Estimates for ideal, clean interfaces

ZnO<sub>2</sub>H<sub>2</sub>(001)/BaTe(100) junction
functional: ML-r2SCAN+rVV10
ideal work of separation (W<sub>sep</sub>): 1.15 J/m^2

Pt<sub>2</sub>Te<sub>3</sub>(0001)/YRh<sub>2</sub>(111) junction
functional: ML-r2SCAN+rVV10
ideal work of separation (W<sub>sep</sub>): 1.99 J/m^2